Estimates, from a fitted model

# ML-estimated highest phonon frequency ω_max [cm⁻¹]; ML-estimated thermal conductivity [W/(m K)]
In2CoO4 is 637 7.8
P2CO7 is 1652 3.98
Fe2.72Al0.096V0.024O4 is 673 8.5
NaAgN2 is 1389 3.44
ZnGa2H8 is 2185 3.23
Pr2(MoO4)3 is 934 2.08
Cs4CdP2 is 339 0.67
Mg2As0.71P1.29O7 (C2/m, no. 12) is 1215 3.95
MgV2O2F8 is 992 1.83
Sr2NiSeO6 is 780 2.51
Rb2KIn0.98La0.02F6 is 503 1.55
Ga3SbAs2 is 260 12.4
SrSn(GeO3)3 is 920 2.59
V3BiO9 (Cmcm, no. 63) is 998 1.66
Rb3S8Ta is 488 0.85
Ca2CuWO6 is 866 2.50
Cd0.44Zn0.56S is 335 5.3
Pb0.4Sn0.4In0.2Te0.75Eu0.25 is 153 0.499
Cr3Au2TeS6 is 383 1.46
Na5Zn2AsP2 is 323 1.48
CdI1.8P0.2O6 is 905 1.04
Sr3V2NiO9 (P-3m1, no. 164) is 862 2.65
Sc5Si2 is 333 3.13
K0.01Tl0.99F is 226 0.93